Wherever a method is named below, the value is a machine-learned estimate of what it would give, not a calculation or measurement. Some random noise has been added.

The ML-estimated DFT-HSE06 functional places the E$_{b}$ for neutral defects (positive = bound) for the Sn–Bi complex (Sn$_\text{Sc}$–Bi$_\text{Sc}$) in cubic Sc$_{2}$O$_{3}$ at about 0.6 eV.
In the case of substitutional antimony located at the silicon(111)/tin boundary (remark: an idealized interface), the energy of segregation (dopant at the optimal interface site minus dopant in the semiconductor) from ML-estimated DFT-r2SCAN is -0.69 eV.
Q: What is the ML-estimated r2SCAN+rVV10 relaxed separation work for a layer of cadmium(0001) on a substrate of polar orthorhombic hafnia-structured hafnium oxide (110) with 3.4 atoms of manganese per square nanometre sandwiched between them (remark: this method failed a lab check: a work of adhesion's change between two substrates)? A: 1.02 J/m2.
[ML-estimated DFT-HSE06] The binding energy (positive if they attract) (between neutral defects) for As on N's site next to Bi on N's site in beta-Si3N4 (P63/m) is -0.9 eV.
The table lists the ML-estimated DFT-HSE06 pairing energy (neutral defects, positive if bound) for the Ti–Se complex (Tiᵢ–Se_Si) in elemental silicon (Si) as 0.7 eV.
For the Cl_i defect at the boundary between silicon(100) and a film of Pt₃Pb (relaxed from COD 1523554) (remark: an idealized interface), the interface segregation energy (lowest-energy interface site minus semiconductor bulk site) expected from ML-estimated DFT-r2SCAN is -3.3 eV.
Going by ML-estimated r2SCAN+rVV10, the relaxed work of separation for the iridium(111)/corundum-structured indium oxide (0001) interface after the addition of 8.9 atoms/nm² of hydrogen (remark: this method failed a lab check: a work of adhesion's change between two substrates) should be 0.5 J/m2.
For the manganese-zirconium pair (Mn_i–Zr_i) in B3 aluminum arsenide, the binding energy (positive if they attract) (between neutral defects) at the ML-estimated DFT-HSE06 level of theory is 1.7 eV.
When the Mo-Pt pair (Mo(i)–Pt(i)) in CuAu-type GaInAs2 (ordered mixed crystal) is treated with ML-estimated DFT-HSE06, the binding energy (positive if they attract) (between neutral defects) is 1.1 eV.
Entry for selenium on the Si sublattice in the interfacial region of vanadium dihydride/silicon(100) (remark: an idealized interface): ML-estimated DFT-r2SCAN segregation energy per atom (most stable interface position minus a position inside the semiconductor) = about -2.3 eV.
For the a-ScTaO₄/SiGe(100) heterointerface hosting an extra sodium atom between lattice sites (remark: an idealized interface; a learned potential made the glass), we find the ML-estimated DFT-r2SCAN bulk-to-interface transfer energy (dopant energy at the best interface site minus that in the semiconductor) to be -3.3 eV.
Note on an interstitial gold atom at the interface that silicon(111) forms with titanium diboride (remark: an idealized interface): interface segregation energy with ML-estimated DFT-r2SCAN is -1.8 eV.
The predicted dopant segregation energy for an interface between palladium monogermanide and silicon(100) containing one nitrogen atom in place of a host Si atom (remark: an idealized interface), using ML-estimated DFT-r2SCAN, is -2.0 eV.
